Calculated results with some random noise added

We ran approximate DFT-HSE06 on O on N's site next to P on Si's site in β-Si3N4 [P63/m] and found that its charge-state transition level (0/-2) under the CBM is 0.84 eV.

When P on N's site next to a vacancy of Ga in wurtzite GaN [P63mc] is calculated with approximate DFT-HSE06 (remark: P_N–v_Ga(0) can rearrange into a lower defect; P_N–v_Ga can rearrange into a lower defect), the charge-state transition level (0/-1) referenced to the VBM is 1.33 eV.

We ran approximate DFT-HSE06 on Si on Hf's site next to a vacancy of Hf in HfO2 [Pca21] (remark: Si_Hf–v_Hf(-4) may not be converged; v_Hf(-4) may not be converged; v_Hf can rearrange into a lower defect) and found that its pairing energy (positive = bound) for (Si_Hf-V_Hf)⁻⁴ from Si_Hf⁰ + V_Hf⁻⁴ is 1.35 eV.

We ran approximate DFT-HSE06 on Y substituting for Hf adjacent to Y substituting for Hf (YHf–YHf) in ordered Hf₀.₅Zr₀.₅O₂ [Pc] (ordered mixed crystal) and found that its pairing energy (positive = bound) for (Y_Hf-Y_Hf)⁰ from Y_Hf⁰ + Y_Hf⁰ is -0.01 eV.

When substitutional Se adjacent to substitutional Se (SeSi–SeSi) in Si-I is calculated with approximate DFT-HSE06, the charge-state transition level (+2/+1) referenced to the VBM is 0.71 eV.

We ran approximate DFT-HSE06 on Ti on In's site next to Zn on In's site in bixbyite In2O3 [Ia-3] (remark: the host may rearrange around Ti_In–Zn_In(+2)) and found that its charge-state transition level (+2/+1) under the CBM is 2.42 eV.

When F interstitial migration in hcp Ti is calculated with approximate DFT-r2SCAN, the migration barrier in all three dimensions is 1.7 eV.

When F substituting for O adjacent to N substituting for O (FO–NO) in theta-Al₂O₃ is calculated with approximate DFT-HSE06, the pairing energy (positive = bound) for neutral defects is 4.59 eV.

When He interstitial migration in α-quartz SiO₂ (q = 0) is calculated with approximate DFT-r2SCAN, the migration energy (E_m) parallel to [0 0 1] is 0.36 eV.

We ran approximate DFT-HSE06 on O substituting for P adjacent to an interstitial H atom (O_P–Hᵢ) in zincblende InP [F4̄3m] (remark: O_P–H_i(0) has rearranged away from the named sites) and found that its pairing energy (positive = bound) for (O_P-Hᵢ)⁰ from O_P⁰ + Hᵢ⁺¹ + e⁻ is 1.6 eV.

When Hf interstitial migration in hexagonal La₂O₃ (q = +4) is calculated with approximate DFT-r2SCAN, the migration barrier in the (0 0 1) plane is 0.94 eV.

When N substituting for O adjacent to Y substituting for Zr (NO–YZr) in ZrSiO₄ [I4₁/amd] is calculated with approximate DFT-HSE06 (remark: N_O–Y_Zr(+4) may not be converged; the host may rearrange around N_O–Y_Zr(+4); N_O(+5) can rearrange into a lower defect; N_O(+5) may not be converged; the host may rearrange around N_O(+5)), the pairing energy (positive = bound) for (N_O-Y_Zr)⁺⁴ from N_O⁺⁵ + Y_Zr⁻¹ is 1.86 eV.

We ran approximate DFT-HSE06 on La substituting for Zr adjacent to Nb substituting for Zr (LaZr–NbZr) in monoclinic ZrO₂ [P2₁/c] and found that its charge-state transition level (+1/0) referenced to the VBM is 0.87 eV.

When Cl interstitial migration in bulk 2H-MoS₂ (q = -1) is calculated with approximate DFT-r2SCAN (remark: r2SCAN's barrier changed by -0.26 eV from the smaller supercell to the larger, so it may not be converged in the cell's size), the migration barrier in the (0 0 1) plane is 1.33 eV.

We ran approximate DFT-HSE06 on Mg substituting for Zn adjacent to an interstitial F atom (Mg_Zn–Fᵢ) in indium gallium zinc oxide InGaZnO₄ [P2/m] (ordered mixed crystal) (remark: Mg_Zn–F_i can rearrange into a lower defect; F_i can rearrange into a lower defect) and found that its pairing energy (positive = bound) for (Mg_Zn-Fᵢ)⁰ from Mg_Zn⁰ + Fᵢ⁰ is 0.29 eV.

We ran approximate DFT-HSE06 on Te substituting for As adjacent to Zn substituting for Ga (TeAs–ZnGa) in zincblende GaAs [F4̄3m] and found that its pairing energy (positive = bound) for neutral defects is 1.48 eV.

When Cl substituting for S adjacent to a W-site vacancy (ClS–VW) in tungstenite (WS₂) [P6₃/mmc] is calculated with approximate DFT-HSE06, the pairing energy (positive = bound) for neutral defects is 2.47 eV.

We ran approximate DFT-HSE06 on B substituting for Si adjacent to Ti substituting for Hf (BSi–TiHf) in zircon-type HfSiO₄ and found that its pairing energy (positive = bound) for (B_Si-Ti_Hf)⁻¹ from B_Si⁻¹ + Ti_Hf⁰ is 0.17 eV.

When vanadium substituting for Si adjacent to a C-site vacancy in 4H-SiC is calculated with approximate DFT-HSE06, the charge-state transition level (+2/+1) referenced to the VBM is 0.16 eV.

We ran approximate DFT-r2SCAN on Si interstitial migration in hexagonal BN (q = +2) and found that its migration barrier in the (0 0 1) plane is 0.5 eV.

We ran approximate DFT-HSE06 on As substituting for Ge adjacent to Si substituting for Ge (AsGe–SiGe) in rutile GeO₂ [P4₂/mnm] and found that its charge-state transition level (+1/-1) referenced to the VBM is 3.65 eV.

When Si interstitial migration in wurtzite BeO (q = 0) is calculated with approximate DFT-r2SCAN (remark: The test that the top is a first-order saddle didn't settle), the migration barrier in the (0 0 1) plane is 0.2 eV.

When a F self-interstitial (Fᵢ) in fluorite CaF₂ is calculated with approximate DFT-HSE06, the charge-state transition level (0/-1) referenced to the VBM is 1.57 eV.

When vacancy-assisted diffusion of substitutional Al on Mg sites in rocksalt MgO (q = -1) is calculated with approximate DFT-HSE06, the migration barrier in all three dimensions is 2.65 eV.

When substitutional B adjacent to substitutional Si (BC–SiC) in diamond (C) is calculated with approximate DFT-HSE06, the charge-state transition level (+1/0) referenced to the VBM is 0.66 eV.

When vacancy-assisted diffusion of substitutional Pd on Nb sites in bcc Nb is calculated with approximate DFT-r2SCAN, the migration barrier in all three dimensions is 1.32 eV.